ML-r2SCAN meta-GGA predicts that CoPb in contact with amorphous HfSiO₄ (remark: a learned potential made the glass; this method failed a lab check) has a WF_eff of 4.30 eV.

ML-r2SCAN+rVV10 predicts that Fd3̄m Ca₂Ta₂O₇(110)/Cm AlGa₃N₄(010) [wurtzite (11-20)] (remark: this method failed a lab check) has an ideal work of separation (W_sep) of 1.09 J/m².

ML-r2SCAN+U predicts that Sr2MgWO6 (R-3m) has an effective mass of electrons of 1.51 m_0.

ML-r2SCAN meta-GGA gives Sn₇Ge₁₅IrO₄₄(VO₄) (P1) a formation energy per atom of -1.74 eV per atom.

ML-r2SCAN meta-GGA gives CuAl₂AsSe₂ (I4̄m2) a static dielectric constant κ of 9.4.

ML-HSE06 hybrid DFT gives Ca₃Ni₂As₃ (Cmcm) an estimated Eg of 0.00 eV.

ML-r2SCAN+rVV10 predicts that P4₂/mnm RuO₂(110)/Cmcm LaRh(111), fit 4 (remark: this method failed a lab check) has an ideal work of separation (W_sep) of 3.41 J/m².

ML-r2SCAN+rVV10 gives Hf₃VTe₈ (R3̄m) a formation energy per atom of -0.83 eV per atom.